{"compound": "Ca2CuP3Zn2 (10-10)", "space_group": "P63/mmc", "system": "from the bulk band edges", "method": "ML-hybrid DFT (HSE06)", "ionization energy [eV]": 3.39}
{"compound": "SrZr0.5Hf0.5O3/Ba0.5Ca0.5Sn0.75Ti0.25O3 on LaScO3(001)", "method": "an ML model of a dielectric-dependent hybrid+SOC", "remark": "this method failed a lab check", "conduction band offset Ec(Ba0.5Ca0.5Sn0.75Ti0.25O3) − Ec(SrZr0.5Hf0.5O3) [eV]": -1.32}
{"compound": "sodium ditungstate (001)", "space_group": "Cmce", "method": "ML-DFT (r2SCAN)", "ionization energy [eV]": 7.39}
{"compound": "FeP4Ru6Zr2", "space_group": "P-6m2", "method": "ML-DFT (r2SCAN)", "formation energy per atom [eV/atom]": -0.80}